Estimated by a model fitted to DFT

Compound & Functional & Remark & Work of separation [J/m²] \\
\hline
Ba (110) deposited on TiB (210) (FeB type) & ML-predicted r2SCAN+rVV10 & this method has passed no lab check, and failed one on pairs that react & 1.76 \\
Pm-3m FeRh(110) on P63/mmc Na3P(0001) & ML-predicted r2SCAN+rVV10 & this method failed a lab check: work of separation & 1.26 \\
Cr (110) deposited on BaF$_{2}$ (111) (fluorite type) & ML-predicted r2SCAN+rVV10 & this method failed a lab check: a work of adhesion's change between two substrates & 0.67 \\
TlI (111) with a Nb$_{2}$AlC (0001) overlayer & ML-predicted r2SCAN+rVV10 & this method failed a lab check: work of separation & 1.33 \\
Cmc21 WP2(111) on Fm-3m NiSi2(111) & ML-predicted r2SCAN+rVV10 & - & 2.14 \\
TaRuSb (100) with a VB (010) overlayer & ML-predicted r2SCAN+rVV10 & this method failed a lab check: work of separation & 3.53 \\
RhF$_{3}$ (10$\bar{1}$4) with a LaPb$_{3}$ (110) overlayer & ML-predicted r2SCAN+rVV10 & this method failed a lab check: work of separation & 4.21 \\
cubic GeTe (111) with a Pd (111) overlayer & ML-predicted r2SCAN+rVV10 & this method failed a lab check: work of separation & 2.12 \\